## IrNi11Zr6F3 (space group Cmcm)
ML-r²SCAN results
σ_abs/V for a small spherical nanoparticle in water at λ = 700–1350 nm: 4.0 μm²/μm³

## TiPt2 (space group C2/m)
ML-r²SCAN results
σ_abs/V for a small spherical nanoparticle in water at λ = 700–1350 nm: 4.1 μm²/μm³

## SnInLu2 (space group P4/mmm)
ML-r²SCAN results
σ_abs/V for a small spherical nanoparticle in water at λ = 700–1350 nm: 6.7 μm²/μm³

## Al6Ir5Rh (space group Cmmm)
ML-r²SCAN results
σ_abs/V for a small spherical nanoparticle in water at λ = 700–1350 nm: 6.6 μm²/μm³